# Estimates from a network trained on simulations for known or invented materials (not first-principles results)

At the ML-r2SCAN level, Sr2PdAg3Sn4 (P-4m2) shows a states at the Fermi level of 0.441 per eV per atom.
At the ML-r2SCAN level, Ag4KAs2 (R-3m, #166) shows a states at the Fermi level of 0.257 per eV per atom.
At the ML-r2SCAN level, Ni4RhY5 (P4/mmm, #123) shows a states at the Fermi level of 0.626 per eV per atom.
According to ML-r2SCAN, MoCr2In5 (Fddd) has a states at the Fermi level of 0.438 per eV per atom.
According to ML-r2SCAN+rVV10, BiInNa (P4/nmm, #129) has a states at the Fermi level of 0.294 per eV per atom.
At the ML-r2SCAN level, Rh2PdGa2 (Immm, #71) shows a states at the Fermi level of 0.422 per eV per atom.
At the ML-r2SCAN level, ZnCuRhTi (I-4m2, #119) shows a states at the Fermi level of 0.271 per eV per atom.
According to ML-r2SCAN, La4ZnSnMo6P8 (P-4m2) has a states at the Fermi level of 0.492 per eV per atom.
According to ML-r2SCAN, Ga2Hf3Ge3 (Pmmm, #47) has a states at the Fermi level of 0.438 per eV per atom.
At the ML-r2SCAN level, Co7Fe6CrP9 (C2/m, #12) shows a states at the Fermi level of 0.384 per eV per atom.
According to ML-r2SCAN, Sr2AuGa3 (P-6m2) has a states at the Fermi level of 0.528 per eV per atom.
According to ML-r2SCAN, Ti3V12Si (Pmmm, #47) has a states at the Fermi level of 1.14 per eV per atom.
According to ML-r2SCAN, Ti2Ta2Mg3Hf3 (P4/nmm, #129) has a states at the Fermi level of 0.76 per eV per atom.
According to ML-r2SCAN, CrEuNaF6 (P-31c, #163) has a states at the Fermi level of 0.647 per eV per atom.
According to ML-r2SCAN, FeBaAsS (P4/nmm, #129) has a states at the Fermi level of 0.242 per eV per atom.
According to ML-r2SCAN, SiTi2Zn2 (P4/mbm, #127) has a states at the Fermi level of 0.516 per eV per atom.
According to ML-r2SCAN, Al8P (I4/mmm, #139) has a states at the Fermi level of 0.378 per eV per atom.
According to ML-r2SCAN, Ti2Zn2Al (I4/mmm) has a states at the Fermi level of 0.506 per eV per atom.
According to ML-r2SCAN, Mn2Pd3Ag7 (Fmmm) has a states at the Fermi level of 0.286 per eV per atom.
According to ML-r2SCAN, Sc3YAs4 (Cmmm, #65) has a states at the Fermi level of 0.099 per eV per atom.
According to ML-r2SCAN, Ti2Ga2RuPt4 (P-31m) has a states at the Fermi level of 0.436 per eV per atom.
According to ML-r2SCAN, ZrCrTc2 (P4/mmm) has a states at the Fermi level of 0.574 per eV per atom.
According to ML-r2SCAN, IrCrSrP2 (I-4m2, #119) has a states at the Fermi level of 0.323 per eV per atom.
According to ML-r2SCAN, Au3Hg2Mg (P-42_1m, #113) has a states at the Fermi level of 0.263 per eV per atom.
According to ML-r2SCAN, GaMn2Si (P4/mmm, #123) has a states at the Fermi level of 0.397 per eV per atom.
At the ML-r2SCAN level, HfAl2Pd9 (P4/mmm) shows a states at the Fermi level of 0.549 per eV per atom.
At the ML-r2SCAN level, Ca2Ge5Ga4 (Fmmm, #69) shows a states at the Fermi level of 0.287 per eV per atom.
According to ML-r2SCAN, La2HoInAgPt (Pm) has a states at the Fermi level of 0.75 per eV per atom.
At the ML-r2SCAN level, NiGaMg6Y8 (I4/mmm, #139) shows a states at the Fermi level of 0.74 per eV per atom.
At the ML-r2SCAN level, Ba2MnH6 (Fm-3m) shows a states at the Fermi level of 0.538 per eV per atom.
According to ML-r2SCAN, Ni3Np (P6_3/mmc, #194) has a states at the Fermi level of 0.80 per eV per atom.
According to ML-r2SCAN, Ta6NbAl (Pm-3) has a states at the Fermi level of 0.77 per eV per atom.